Estimates for ideal, clean interfaces

Calculations on I4/mmm Hf3Te2(001) on Pna21 CdP2(100) with surrogate r2SCAN+rVV10 (remark: this method failed a lab check: work of separation) yield a W_sep of 0.43 J m-2.